AgAuZn6 [R-3] | ML-r²SCAN | avg. Im ε$_{inter}$ for λ from 800 to 2500 nm 33.9